Zn0.1875Mg0.8125S0.0625Se0.9375/CdSe, (001) orientation, at the in-plane lattice constant of CdTe was studied in ML-HSE06 with spin–orbit coupling (remark: this method failed a lab check), where its electron barrier from the first layer into the second equals -0.94 eV. The Al_{In} defect in InAlN2 in I-42d (optimal growth conditions for forming the defect) was studied in ML-r2SCAN with HSE06 band edges (remark: further charges may be stable), where its formation energy with Fermi level in mid gap equals 0.32 eV.